Estimated by a model fitted to DFT

Within ML-estimated r²SCAN+rVV10, Fd-3m HfW2(100) on Fd-3m LaPt2(110) is found to have an ideal work of separation of 4.1 J/m^2. Within ML-estimated r²SCAN+rVV10, TiAl(110) deposited on SiO₂(100) [P4₁2₁2] (remark: this method failed a lab check: work of separation) is found to have an ideal work of separation of 2.4 J/m^2. Sr₂Nb₂O₇(010) deposited on InGaP₂(112) [zincblende (110)] was studied in ML-estimated r²SCAN+rVV10, where its ideal work of separation equals 0.9 J/m^2. Within ML-estimated r²SCAN+rVV10, P63/mmc MoSe2(0001) on R-3m MgB9N(0001) is found to have an ideal work of separation of 0.4 J/m^2.